Task: estimate the ML-DFT (PBEsol) result for Gd2Y2Al3O10 (Fm-3m, cubic).
Answer: bulk modulus K 196 GPa

Q: What does ML-r2SCAN meta-GGA give for EuGd2S4 (Fm-3c, cubic)?
A: The bulk modulus K is 59 GPa.

Task: estimate the ML-r2SCAN meta-GGA result for TiY3Pt2 (P-3m1).
Answer: bulk modulus K 93 GPa

Q: What does ML-r2SCAN+U give for CsRb6U3Br6Cl12 (P-3m1)?
A: The bulk modulus K is 14.6 GPa.

Q: What does ML-r2SCAN meta-GGA give for NaKPuTcO5 (P-1, triclinic)?
A: The bulk modulus K is 102 GPa.

Task: estimate the ML-r2SCAN meta-GGA result for Ta3Nb2Co3NiW4 (Cm, monoclinic).
Answer: bulk modulus K 248 GPa

Task: estimate the ML-r2SCAN meta-GGA result for CsBaBr3 (Pnma, orthorhombic).
Answer: bulk modulus K 14.8 GPa

Task: estimate the ML-r2SCAN+rVV10 result for Ag3SBr2 (I4/mmm, tetragonal).
Answer: bulk modulus K 53 GPa

Task: estimate the ML-r2SCAN meta-GGA result for K4CaZnO4 (Pban).
Answer: bulk modulus K 44.4 GPa

Q: What does ML-r2SCAN meta-GGA give for Cu14SiNi21SnRh23 (Pmmm, orthorhombic)?
A: The bulk modulus K is 216 GPa.

Task: estimate the ML-r2SCAN+U result for K2VO2S (Cmcm, orthorhombic).
Answer: bulk modulus K 44.0 GPa

Q: What does ML-r2SCAN meta-GGA give for V11Cr4 (P4_2/mnm, tetragonal)?
A: The bulk modulus K is 179 GPa.